| Compound | Symmetry | Method | r2SCAN high-frequency relative permittivity |
|---|---|---|---|
| As(BF₄)F₄ | Cmcm, no. 63 | ML-r2SCAN | 1.86 |